| Crystal | Symmetry | Theory | Result |
|---|---|---|---|
| trigonal Lu2Au4C2S3O3 | P3m1 | ML-r2SCAN, quasi-harmonic to first order | r2SCAN-calculated average linear thermal expansivity at T = 300 K 7 10⁻⁶/K |
| monoclinic CsBa2Bi4O12 | C2/m | ML-r2SCAN | average linear thermal expansivity at T = 300 K 10 10⁻⁶/K |